# Predictions of a model fitted to DFT (not simulated directly)

According to ML-HSE06 hybrid DFT, MgGe2VO6 [Pmma] has a predicted E_g of 1.33 eV.
According to ML-HSE06 hybrid DFT, Sr3Cs2Br8 [C2/m] has a predicted E_g of 5.70 eV.
According to ML-HSE06 hybrid DFT, InAlSnO4 [P21/m] has a predicted E_g of 2.17 eV.
At the ML-HSE06 hybrid DFT level, SnBaF6 [Fm-3m] shows a predicted E_g of 8.11 eV.
At the ML-HSE06 hybrid DFT level, ScPaK2Te4 [P2/m] shows a predicted E_g of 0.00 eV.
According to ML-HSE06 hybrid DFT, Na4SeO5 [C2/c] has a predicted E_g of 3.65 eV.
According to ML-HSE06 hybrid DFT, B11H8N3NiS4 [P-1] has a predicted E_g of 2.29 eV.
At the ML-HSE06 hybrid DFT level, ordered B2Te1.5Se1.5 [Pbcn] shows a predicted E_g of 1.90 eV.
At the ML-HSE06 hybrid DFT level, IrInS3 [R3m] shows a predicted E_g of 1.77 eV.
At the ML-HSE06 hybrid DFT level, CaSb2S4 [Cc] shows a predicted E_g of 2.15 eV.
According to ML-HSE06 hybrid DFT, V2SnO4 [P21/c] has a predicted E_g of 1.36 eV.
According to ML-HSE06 hybrid DFT, Ba2YbB2O6Cl [P21/m] has a predicted E_g of 4.39 eV.
At the ML-HSE06 hybrid DFT level, GaSn6AuSe2O2 [R-3m] shows a predicted E_g of 0.00 eV.
According to ML-HSEsol, K2GeI4 [Cmmm] has a predicted E_g of 3.27 eV.
At the ML-HSE06 hybrid DFT level, Rb4H2BrCl [P2/m] shows a predicted E_g of 4.44 eV.
According to ML-HSE06 hybrid DFT, CrCsO3I [P1] has a predicted E_g of 2.87 eV.
At the ML-HSE06+D3 level, ordered BaSnAs0.5P1.5 [Fmm2] shows a predicted E_g of 0.94 eV.
At the ML-HSE06 hybrid DFT level, TlNaSeF6 [P-31c] shows a predicted E_g of 4.82 eV.
According to ML-HSE06 hybrid DFT, SrTa4ZnAs4O22 [P1] has a predicted E_g of 4.90 eV.
According to ML-HSE06 hybrid DFT, MoV2S6 [P63/mcm] has a predicted E_g of 0.45 eV.
At the ML-HSE06 hybrid DFT level, Gd4Se3S4 [C2/m] shows a predicted E_g of 2.69 eV.
At the ML-DD-r2SCANH level, AgNdS2 [P21/c] (remark: 4f levels left out) shows a predicted E_g of 2.39 eV.
At the ML-DD-r2SCANH with spin-orbit coupling level, MgCa2O3 [P-3m1] shows a predicted E_g of 7.26 eV.
According to ML-HSE06 hybrid DFT, PdNiTe [P63/mmc] has a predicted E_g of 0.00 eV.